{"formula": "Ga2TeS2", "sg": "I41md", "case": "v_Te, in the growth that favours it most", "xc": "ML-r²SCAN+rVV10 with HSE06 band edges", "remark": "further charges may be stable", "formation energy with Fermi level in mid gap [eV]": 2.1}
{"formula": "NdCuS2", "sg": "P21/c", "case": "Sr on Nd's site, in the growth that favours it most", "xc": "ML-r²SCAN with HSE06 band edges", "remark": "further charges may be stable", "formation energy with Fermi level in mid gap [eV]": 0.1}